| formula | symmetry | functional | reflectance at 450 nm [%] |
|---|---|---|---|
| Mg$_{3}$Pd$_{2}$Ga$_{9}$ | Immm | ML-DFT (r2SCAN) | 67.8 |
| Hf4V2In4Ga3 | Immm | ML-DFT (r2SCAN) | 51.8 |
| BaLa2Cu6 | P6/mmm | ML-DFT (r2SCAN) | 44.5 |
| TaNbP$_{2}$ | Imm2 | ML-DFT (r2SCAN) | 47.8 |
| Pt3Zn2Ga | Cmmm | ML-DFT (r2SCAN) | 46.1 |
| Y$_{2}$Ni$_{3}$Sb$_{7}$Pd$_{8}$Rh | I$\bar{4}$2m | ML-DFT (r2SCAN) | 44.5 |
| La$_{4}$MgCoSb$_{3}$Te | Pm | ML-r2SCAN+rVV10 | 39.3 |
| Ca$_{5}$Cu$_{4}$Zn | P4/mmm | ML-DFT (r2SCAN) | 51.4 |
| Sc$_{3}$Zr$_{2}$Cu$_{3}$ | Immm | ML-DFT (r2SCAN) | 47.6 |
| Ca10Ga2Si3S5 | Amm2 | ML-r2SCAN+rVV10 | 30.8 |
| Y4LuNi4GeAs4 | P-1 | ML-DFT (r2SCAN) | 40.9 |
| Sr$_{5}$ScAlZn | P$\bar{1}$ | ML-r2SCAN+rVV10 | 48.7 |
| IrPd$_{4}$RuS$_{12}$ | Pm | ML-r2SCAN+rVV10 | 43.1 |
| Mg$_{2}$Ni$_{3}$Zn | R$\bar{3}$m | ML-DFT (r2SCAN) | 48.9 |
| Ti$_{5}$Mn$_{3}$Co$_{2}$Rh$_{4}$ | Amm2 | ML-DFT (r2SCAN) | 55.4 |